# Output of a DFT surrogate for possibly hypothetical materials (not simulated directly)

ML-r2SCAN meta-GGA run on Mg₂ScPN₄ (space group P6₃mc), neutral N vacancy, N-rich growth conditions finished: defect formation enthalpy ΔH_f = 3.48 eV
ML-GGA-PBEsol run on BaPdIn4 (space group Pmma), neutral In vacancy, In-rich finished: defect formation enthalpy ΔH_f = 0.85 eV
ML-r2SCAN meta-GGA run on Tb₄N₂S₃ (space group C2/m), neutral Tb vacancy, Tb-rich growth conditions finished: defect formation enthalpy ΔH_f = 8.80 eV
ML-r2SCAN meta-GGA run on LaSiFeO₅ (space group P3₁), neutral O vacancy, O-rich growth conditions finished: defect formation enthalpy ΔH_f = 3.97 eV